Estimates from a network trained on simulations for materials that may not exist (not calculations).

## ZnCl2 (P-3m1)
ML-DD-RSH-CAM with spin-orbit coupling results
predicted band-gap energy: 7.42 eV

## monoclinic GaN₃ (gallium nitride) (C2/c, #15)
ML-HSE06 hybrid DFT results
predicted band-gap energy: 2.34 eV

## monoclinic Ni₃MnIr₃O₁₄ (nickel manganese iridium oxide) (Cm, #8)
ML-HSE06 hybrid DFT results
predicted band-gap energy: 0.00 eV

## triclinic C₂₀H₁₄CuO₁₀ (P1̄, #2)
ML-HSE06 hybrid DFT results
predicted band-gap energy: 3.48 eV